* GdFeBC (P4/nmm): ML-r²SCAN ρ × λ (best axis) 17.0 ×10⁻¹⁶ Ω m²
* Ti₃TaBa₂ (Cmmm): ML-r²SCAN ρ × λ (best axis) 22.3 ×10⁻¹⁶ Ω m²
* YTa₅Si₃SnP₂ (Cm): ML-r²SCAN ρ × λ (best axis) 24.7 ×10⁻¹⁶ Ω m²
* AcCu2Si2 (I4/mmm): ML-r²SCAN ρ × λ (best axis) 13.2 ×10⁻¹⁶ Ω m²
* LaY₃Sc₈Si₄ (Amm2): ML-r²SCAN ρ × λ (best axis) 29.6 ×10⁻¹⁶ Ω m²
* Sc2MgCo4Ga (P4/mmm): ML-r²SCAN ρ × λ (best axis) 18.3 ×10⁻¹⁶ Ω m²
* Sr2Rh12Si7 (P-6): ML-r²SCAN ρ × λ (best axis) 20.0 ×10⁻¹⁶ Ω m²
* Hf₃O₅B₂ (P4/mbm): ML-r²SCAN ρ × λ (best axis) 26.6 ×10⁻¹⁶ Ω m²
* Y12In2Sb5P5 (Cmmm): ML-r2SCAN+rVV10 ρ × λ (best axis) 39.0 ×10⁻¹⁶ Ω m²
* SmMn₄Co₈ (I4/mmm): ML-r²SCAN ρ × λ (best axis) 16.7 ×10⁻¹⁶ Ω m²
* BaIrZnGa₂ (P4/mmm): ML-r²SCAN ρ × λ (best axis) 21.5 ×10⁻¹⁶ Ω m²
* Al₃Co₄Ge (R-3m): ML-r²SCAN ρ × λ (best axis) 14.4 ×10⁻¹⁶ Ω m²